Estimated by a model fitted to DFT

compound & functional & remark & work per unit area to separate the interface into two free surfaces [J/m2] \\
\hline
P4/nmm BaHfN2(001) on I-42d MgSiAs2(101) & ML-estimated r²SCAN+rVV10 & - & 1.2 \\
P63/mmc La(0001) on P-3m1 Hf2N2S(0001) & ML-estimated r²SCAN+rVV10 & this method failed a lab check: work of separation & 2.7 \\
Mo(110) deposited on Tb(10-11) & ML-estimated r²SCAN+rVV10 & - & 3.2 \\
SrRuO₃(100) deposited on CdO(100) & ML-estimated r²SCAN+rVV10 & this method failed a lab check: work of separation & 1.2 \\